Estimates for ideal, clean interfaces

* TmIn3(100)/La2SiO5(100) interface: surrogate r2SCAN+rVV10 (remark: this method failed a lab check: work of separation) work of separation W_sep 1.1 J m⁻²
* TmIn3(111)/Au(111) interface: surrogate r2SCAN+rVV10 work of separation W_sep 2.22 J m⁻²
* MnIr(112)/BaAg2(121) interface: surrogate r2SCAN+rVV10 work of separation W_sep 2.29 J m⁻²
* SrTl(110)/PdTe(10-10) interface: surrogate r2SCAN+rVV10 work of separation W_sep 1.5 J m⁻²
* Pd2Si(0001)/Sb2TeSe2(0001) interface: surrogate r2SCAN+rVV10 (remark: this method failed a lab check: work of separation) work of separation W_sep 0.91 J m⁻²
* Hf3AlN(001)/TiAl(110) interface: surrogate r2SCAN+rVV10 work of separation W_sep 3.25 J m⁻²
* Nb5Te4(110)/AlGaN2(100) [wurtzite (11-20)] interface: surrogate r2SCAN+rVV10 (remark: this method failed a lab check: work of separation) work of separation W_sep 0.89 J m⁻²
* Ni3S2(01-12)/Cu3VSe4(110) interface: surrogate r2SCAN+rVV10 (remark: this method failed a lab check: work of separation) work of separation W_sep 1.4 J m⁻²
* Bi4Ge3O12(100)/Bi12GeO20(100) interface: surrogate r2SCAN+rVV10 work of separation W_sep 1.04 J m⁻²
* LaRh(010)/AgGaS2(101) interface: surrogate r2SCAN+rVV10 (remark: this method failed a lab check: work of separation) work of separation W_sep 2.01 J m⁻²
* Fm-3m LaMg3(110) on P42/nmc ZrO2(100): surrogate r2SCAN+rVV10 (remark: this method failed a lab check: work of separation) work of separation W_sep 1.62 J m⁻²
* PdCu3(100)/monoclinic BiVO4(010) interface: surrogate r2SCAN+rVV10 (remark: this method failed a lab check: work of separation) work of separation W_sep 1.31 J m⁻²
* YZn(100)/PdHg(101) interface: surrogate r2SCAN+rVV10 work of separation W_sep 2.83 J m⁻²
* Sc-terminated ScB2(11−21) (aluminium diboride type) covered by AgMg(110): surrogate r2SCAN+rVV10 (remark: this method has passed no lab check, and failed one on pairs that react) work of separation W_sep 1.56 J m⁻²
* Co2Si(100)/MgTe2(100) interface: surrogate r2SCAN+rVV10 (remark: this method failed a lab check: work of separation) work of separation W_sep 2.41 J m⁻²
* PbTi3O7(100)/BeSe(110) interface: surrogate r2SCAN+rVV10 work of separation W_sep 0.36 J m⁻²
* InGaSb2(001) [zincblende (100)]/Li2AgSb(100) interface: surrogate r2SCAN+rVV10 work of separation W_sep 1.23 J m⁻²
* Pb(111) on ZnGa2O4(001) (spinel structure): surrogate r2SCAN+rVV10 (remark: this method failed a lab check: a work of adhesion's change between two substrates) work of separation W_sep 0.83 J m⁻²
* HgIn(10-14)/TiB(001) interface: surrogate r2SCAN+rVV10 work of separation W_sep 2.43 J m⁻²
* MgCO3(10−14) (calcite type) covered by CuAu(101): surrogate r2SCAN+rVV10 (remark: this method failed a lab check: a work of adhesion's change between two substrates) work of separation W_sep 0.57 J m⁻²
* P-3m1 Ti2O(10-10) on Pm-3m CsAu(110): surrogate r2SCAN+rVV10 (remark: this method failed a lab check: work of separation) work of separation W_sep 1.61 J m⁻²
* Fm-3m Co(100) on Cmcm SrSn(010): surrogate r2SCAN+rVV10 work of separation W_sep 1.66 J m⁻²
* Pd7Se4(110)/NiSi(011) interface: surrogate r2SCAN+rVV10 work of separation W_sep 2.65 J m⁻²
* PtAl(100)/HfRu(100) interface: surrogate r2SCAN+rVV10 work of separation W_sep 4 J m⁻²